Values estimated by a neural network (not calculations)

Formula & Functional & Remark & Result \\
\hline
junction between Ga$_{0.5625}$In$_{0.4375}$Sb and In$_{0.5625}$Al$_{0.125}$Ga$_{0.3125}$As, (001) orientation, at the in-plane lattice constant of GaSb & ML-HSE06 with spin–orbit coupling & this method failed a lab check & VBO (In$_{0.4375}$Ga$_{0.5625}$Sb relative to In$_{0.5625}$Al$_{0.125}$Ga$_{0.3125}$As) 0.64 eV \\
YNi on diamond(001) & ML-r2SCAN with HSE06 band edges & this method failed a lab check & n-type Schottky barrier 4.31 eV \\